The following values are all machine-learning estimates of the named functional's results, rather than calculations or measurements. Some random noise has been added.

For the segregation energy per dopant atom for an extra Li atom between lattice sites where amorphous Nb2O5 meets Si(001) (remark: an idealized interface; a learned potential made the glass), the surrogate r2SCAN value is -2.05 eV.
Property: complex binding energy (sum of the two neutral formation energies minus that of the neutral pair); system: the first-neighbour pair formed by Y occupying one Al site and a single Br atom replacing N in AlN (P63mc); surrogate HSE06 value: 0.20 eV.
In surrogate HSE06, the binding energy associated with Cr on the Ti sublattice paired with a vacancy left by a missing Sr atom at nearest-neighbour distance in tetragonal SrTiO3 (remark: all defects neutral) is 0.5 eV.
Estimated binding energy (drop in energy from two distant neutral defects to one neutral pair) for the nearest-neighbour configuration of O occupying one Ge site and Pd at an interstitial site in SiGe (F-43m) (surrogate HSE06): 1.9 eV.
At the surrogate r2SCAN level, the energy of segregation (dopant at the optimal interface site minus dopant in the semiconductor) for substitutional Sn on the Si site located at the Si(001)/Pt2Sn3 boundary (remark: an idealized interface) is -0.64 eV.
Property: pairwise binding energy; system: W at a site normally held by Y and C on the O sublattice in adjacent positions in the Y2O3 (Ia-3) lattice (remark: all defects neutral); surrogate HSE06 value: 3.8 eV.
Using surrogate r2SCAN, we find that the relaxed adhesion energy (work per area to split the interface, minimized over which surface keeps the impurity) for Sn(100) on CuAl2-type Ni2B(101) with 7.5 atoms of B per square nanometre where the two meet (remark: not checked against measurements) is 1.1 J/m2.
For Ta(110) on FeB-type TiB(101) with Ti at a dose of 2.9e14 cm^-2 where the two meet (remark: not checked against measurements), the relaxed separation work (lower of the values for leaving the impurity on the film or on the substrate) at the surrogate r2SCAN level of theory is 4.2 J/m².
The defect-defect binding energy that surrogate HSE06 assigns to one Mn atom in place of a host Si atom directly beside Sb substituting for Si in Si (remark: all defects neutral) is 1.95 eV.
The table lists the surrogate HSE06 pairwise binding energy for the nearest-neighbour configuration of the Sc_i defect and a single W interstitial in Si (remark: all defects neutral) as 0.8 eV.
For the interface segregation energy (lowest-energy interface site minus semiconductor bulk site) for Ta at an interstitial site placed at the amorphous TaYO4-on-Si(001) interface (remark: an idealized interface; a learned potential made the glass), the surrogate r2SCAN value is about 0.1 eV.
Surrogate r2SCAN dopant segregation energy (best interface site relative to the semiconductor interior, negative if the interface is preferred) for one Hf atom in an interstitial position at the buried interface of Cr (bcc)-covered Si(001) (remark: an idealized interface): -3.5 eV.
Method: surrogate HSE06; property: neutral-pair binding energy; structure: SiGe containing Pd on the Ge sublattice and the In_Ge substitutional defect as nearest neighbours; value: 0.4 eV.
Next is the Cu(111)/B-ended aluminium diboride-type NbB2(0001) stack with 13.4 atoms of N per square nanometre between the layers (remark: this method has passed no lab check, and failed one on pairs that react), where surrogate r2SCAN+rVV10 puts the relaxed separation energy per unit area at about 0.48 J/m².
Within the surrogate r2SCAN approximation, the relaxed film-substrate work of separation for the TiN(001)/sinoite-type Si2N2O(110) junction incorporating N at 0.61 monolayer coverage (remark: not checked against measurements) takes the value 0.06 J/m².
